Values estimated by a neural network for known or invented materials (not first-principles results).

## Ni2RhP in Cmcm
ML-r2SCAN results
modulus of elasticity in shear: 72 GPa

## Ir2GaNi in Fm-3m
ML-r2SCAN results
modulus of elasticity in shear: 93 GPa